{"formula": "Hf2Sc12SnP4N3", "sg": "No. 10", "xc": "ML-DFT-r2SCAN", "states at the Fermi level [per eV per atom]": 0.53}
{"formula": "cesium copper palladium fluoride (Cs2CuPd3F12)", "sg": "No. 166", "xc": "ML-DFT-r2SCAN", "states at the Fermi level [per eV per atom]": 0.11}
{"formula": "Ga4Fe3IrPd4Rh4", "sg": "No. 216", "xc": "ML-DFT-r2SCAN", "states at the Fermi level [per eV per atom]": 0.61}
{"formula": "Ca3Zn7CoGe4Pt2", "sg": "Pnma", "xc": "ML-DFT-r2SCAN", "states at the Fermi level [per eV per atom]": 0.27}
{"formula": "intermetallic BaNiAu11", "sg": "No. 12", "xc": "ML-DFT-r2SCAN", "states at the Fermi level [per eV per atom]": 0.31}
{"formula": "intermetallic Cr3Pd5Pt5W2", "sg": "No. 12", "xc": "ML-DFT-r2SCAN", "states at the Fermi level [per eV per atom]": 0.64}
{"formula": "Hf4Ti2Al3O3", "sg": "C2/c", "xc": "ML-DFT-r2SCAN", "states at the Fermi level [per eV per atom]": 0.39}
{"formula": "intermetallic AgAu6Zn6", "sg": "No. 191", "xc": "ML-DFT-r2SCAN", "states at the Fermi level [per eV per atom]": 0.24}
{"formula": "Ba2Ni5Sb6Pt5", "sg": "No. 187", "xc": "ML-DFT-r2SCAN", "states at the Fermi level [per eV per atom]": 0.59}
{"formula": "intermetallic Mo4Mg5", "sg": "No. 139", "xc": "ML-DFT-r2SCAN", "states at the Fermi level [per eV per atom]": 0.43}
{"formula": "intermetallic Ti3Ir7Ga4", "sg": "No. 12", "xc": "ML-DFT-r2SCAN", "states at the Fermi level [per eV per atom]": 0.29}
{"formula": "Na3Y3In2Cu16Sn3", "sg": "No. 164", "xc": "ML-DFT-r2SCAN", "states at the Fermi level [per eV per atom]": 0.34}